Task: estimate the ML-hybrid DFT (HSE06) result for La2NiTiO6 (P21/m) (remark: without LO-TO splitting).
Answer: highest phonon wavenumber at q = 0 (without LO–TO splitting) 754 cm⁻¹

Task: estimate the ML-DFT (r2SCAN) result for AgNb2O7Sb (I-4m2, No. 119) (remark: without LO-TO splitting).
Answer: highest phonon wavenumber at q = 0 (without LO–TO splitting) 860 cm⁻¹

Task: estimate the ML-PBE0 result for Cs2KRbTi2O6 (C2/m) (remark: without LO-TO splitting).
Answer: highest phonon wavenumber at q = 0 (without LO–TO splitting) 852 cm⁻¹

Q: What does ML-DFT (r2SCAN) give for ClNaO (Fdd2, No. 43) (remark: without LO-TO splitting)?
A: The highest phonon wavenumber at q = 0 (without LO–TO splitting) is 789 cm⁻¹.

Task: estimate the ML-r²SCAN+U result for O6RhSr2Tl (R-3, No. 148) (remark: without LO-TO splitting).
Answer: highest phonon wavenumber at q = 0 (without LO–TO splitting) 650 cm⁻¹

Task: estimate the ML-r²SCAN+U result for double perovskite Lu2MnNiO6 (remark: without LO-TO splitting).
Answer: highest phonon wavenumber at q = 0 (without LO–TO splitting) 648 cm⁻¹

Task: estimate the ML-r²SCAN+U+rVV10 result for Cu2ZnO3 (P-1) (remark: without LO-TO splitting).
Answer: highest phonon wavenumber at q = 0 (without LO–TO splitting) 608 cm⁻¹

Q: What does ML-DFT (r2SCAN) give for HfHg6 (P4/mmm, No. 123) (remark: without LO-TO splitting)?
A: The highest phonon wavenumber at q = 0 (without LO–TO splitting) is 149 cm⁻¹.

Q: What does ML-DFT (r2SCAN) give for ordered MgAl1.5Ga0.5GeP4 (Pm, No. 6) (remark: without LO-TO splitting)?
A: The highest phonon wavenumber at q = 0 (without LO–TO splitting) is 435 cm⁻¹.

Q: What does ML-r²SCAN+U give for CuO6Si2Zn (C2/c, No. 15) (remark: without LO-TO splitting)?
A: The highest phonon wavenumber at q = 0 (without LO–TO splitting) is 1075 cm⁻¹.

Task: estimate the ML-r²SCAN+rVV10 result for AgPtS2Sb (Cmc21, No. 36) (remark: without LO-TO splitting).
Answer: highest phonon wavenumber at q = 0 (without LO–TO splitting) 360 cm⁻¹

Task: estimate the ML-DFT (r2SCAN) result for La2N2Se (C2/c, No. 15) (remark: without LO-TO splitting).
Answer: highest phonon wavenumber at q = 0 (without LO–TO splitting) 1051 cm⁻¹

Q: What does ML-r²SCAN+U give for cuprous ferrite (CuFeO2) (Pna21, No. 33) (remark: without LO-TO splitting)?
A: The highest phonon wavenumber at q = 0 (without LO–TO splitting) is 672 cm⁻¹.

Q: What does ML-DFT (r2SCAN) give for CaO8P2Sn (C2/m, No. 12) (remark: without LO-TO splitting)?
A: The highest phonon wavenumber at q = 0 (without LO–TO splitting) is 1212 cm⁻¹.

Task: estimate the ML-DFT (r2SCAN) result for Ag3O4ReTe (P213, No. 198) (remark: without LO-TO splitting).
Answer: highest phonon wavenumber at q = 0 (without LO–TO splitting) 919 cm⁻¹

Task: estimate the ML-DFT (r2SCAN) result for H6LiNa2O12P3 (Cc, No. 9) (remark: without LO-TO splitting).
Answer: highest phonon wavenumber at q = 0 (without LO–TO splitting) 3411 cm⁻¹

Task: estimate the ML-r²SCANh result for BaGe3O9Sn (P-6c2, No. 188) (remark: without LO-TO splitting).
Answer: highest phonon wavenumber at q = 0 (without LO–TO splitting) 932 cm⁻¹

Task: estimate the ML-r²SCAN+rVV10 result for MnRh5S8 (F-43m, No. 216) (remark: without LO-TO splitting).
Answer: highest phonon wavenumber at q = 0 (without LO–TO splitting) 391 cm⁻¹

Task: estimate the ML-r²SCAN+rVV10 result for ordered Mg0.5Zn0.5Te (P-4m2, No. 115) (remark: without LO-TO splitting).
Answer: highest phonon wavenumber at q = 0 (without LO–TO splitting) 276 cm⁻¹

Task: estimate the ML-DFT (r2SCAN) result for Al3Co (P42/mnm, No. 136) (remark: without LO-TO splitting).
Answer: highest phonon wavenumber at q = 0 (without LO–TO splitting) 464 cm⁻¹

Q: What does ML-DFT (r2SCAN) give for BaN4Nb2 (Cc, No. 9) (remark: without LO-TO splitting)?
A: The highest phonon wavenumber at q = 0 (without LO–TO splitting) is 946 cm⁻¹.

Task: estimate the ML-r²SCANh result for GaO4Ru (Pnc2, No. 30) (remark: without LO-TO splitting).
Answer: highest phonon wavenumber at q = 0 (without LO–TO splitting) 787 cm⁻¹

Task: estimate the ML-r²SCAN+U result for Cl2Fe2Ni3O4 (I-4, No. 82) (remark: without LO-TO splitting).
Answer: highest phonon wavenumber at q = 0 (without LO–TO splitting) 594 cm⁻¹

Task: estimate the ML-r²SCAN+rVV10 result for BiBr4I9SeSn6 (P-42m, No. 111) (remark: without LO-TO splitting).
Answer: highest phonon wavenumber at q = 0 (without LO–TO splitting) 173 cm⁻¹

Task: estimate the ML-DFT (r2SCAN) result for BaLa2MnO5 (I4/mcm, No. 140) (remark: without LO-TO splitting).
Answer: highest phonon wavenumber at q = 0 (without LO–TO splitting) 621 cm⁻¹

Task: estimate the ML-DFT (r2SCAN) result for BaMgO2 (P4/nmm, No. 129) (remark: without LO-TO splitting).
Answer: highest phonon wavenumber at q = 0 (without LO–TO splitting) 547 cm⁻¹

Task: estimate the ML-DFT (PBEsol) result for La4O12Ti3 (R-3, No. 148) (remark: without LO-TO splitting).
Answer: highest phonon wavenumber at q = 0 (without LO–TO splitting) 746 cm⁻¹

Task: estimate the ML-r²SCANh result for O32ThTi3Zr12 (Pmm2, No. 25) (remark: without LO-TO splitting).
Answer: highest phonon wavenumber at q = 0 (without LO–TO splitting) 773 cm⁻¹

Q: What does ML-DFT (r2SCAN) give for La2O2(SeO4) (C2/c) (remark: without LO-TO splitting)?
A: The highest phonon wavenumber at q = 0 (without LO–TO splitting) is 878 cm⁻¹.

Q: What does ML-hybrid DFT (HSE06) give for SnSi7O16 (P3121) (remark: without LO-TO splitting)?
A: The highest phonon wavenumber at q = 0 (without LO–TO splitting) is 1217 cm⁻¹.

Q: What does ML-DFT (r2SCAN) give for Ca23O32ZnZr4 (Amm2, No. 38) (remark: without LO-TO splitting)?
A: The highest phonon wavenumber at q = 0 (without LO–TO splitting) is 611 cm⁻¹.

Q: What does ML-DFT (r2SCAN) give for BiLaS3 (P-3m1, No. 164) (remark: without LO-TO splitting)?
A: The highest phonon wavenumber at q = 0 (without LO–TO splitting) is 279 cm⁻¹.